{"compound": "Ag6 Al3 Hf1 Sc4 Zn2", "space_group": "P-31m", "method": "ML-r2SCAN", "resistivity × MFP, worst axis [×10⁻¹⁶ Ω m²]": 24.3}
{"compound": "Al1 Au1 La2 Nb28", "space_group": "P4/mmm", "method": "ML-r2SCAN", "resistivity × MFP, worst axis [×10⁻¹⁶ Ω m²]": 19.3}
{"compound": "Co1 Ir1 Pt6", "space_group": "I4/mmm", "method": "ML-r2SCAN", "resistivity × MFP, worst axis [×10⁻¹⁶ Ω m²]": 12.7}
{"compound": "As2 Bi1 Pd14 Zn1", "space_group": "P-31m", "method": "ML-r2SCAN", "resistivity × MFP, worst axis [×10⁻¹⁶ Ω m²]": 27.1}
{"compound": "Bi1 Mn1 Se5 Sn2", "space_group": "Cmc2_1", "method": "ML-r2SCAN+rVV10", "resistivity × MFP, worst axis [×10⁻¹⁶ Ω m²]": 141}
{"compound": "GdPd9Co2", "space_group": "I41/amd", "method": "ML-r2SCAN", "resistivity × MFP, worst axis [×10⁻¹⁶ Ω m²]": 18.7}
{"compound": "Au7 Co7 Fe2 Nb7 Sn3 Zn7", "space_group": "P4/mmm", "method": "ML-r2SCAN", "resistivity × MFP, worst axis [×10⁻¹⁶ Ω m²]": 68}
{"compound": "Ba4 Ga2 Sc1 Zn1", "space_group": "P4/mmm", "method": "ML-r2SCAN", "resistivity × MFP, worst axis [×10⁻¹⁶ Ω m²]": 47.5}
{"compound": "YFeZnGe2", "space_group": "P3m1", "method": "ML-r2SCAN", "resistivity × MFP, worst axis [×10⁻¹⁶ Ω m²]": 55}
{"compound": "Cr2GaSnSe6", "space_group": "C2/c", "method": "ML-r2SCAN+rVV10", "resistivity × MFP, worst axis [×10⁻¹⁶ Ω m²]": 154}
{"compound": "La3IrPd2Sn3", "space_group": "P-62m", "method": "ML-r2SCAN", "resistivity × MFP, worst axis [×10⁻¹⁶ Ω m²]": 43.9}
{"compound": "As2 In8 Sn1", "space_group": "P4/mmm", "method": "ML-r2SCAN", "resistivity × MFP, worst axis [×10⁻¹⁶ Ω m²]": 15.8}
{"compound": "Au2 Bi3 Pd1 Sc3", "space_group": "P-62m", "method": "ML-r2SCAN", "resistivity × MFP, worst axis [×10⁻¹⁶ Ω m²]": 87}
{"compound": "Al1 In4 Li2 Sn2 Y18", "space_group": "Amm2", "method": "ML-r2SCAN", "resistivity × MFP, worst axis [×10⁻¹⁶ Ω m²]": 83}
{"compound": "Fe1 La1 P1", "space_group": "P-62m", "method": "ML-r2SCAN", "resistivity × MFP, worst axis [×10⁻¹⁶ Ω m²]": 77}
{"compound": "B2 Cr2 Ru5 Si1", "space_group": "P4/mbm", "method": "ML-r2SCAN", "resistivity × MFP, worst axis [×10⁻¹⁶ Ω m²]": 49.7}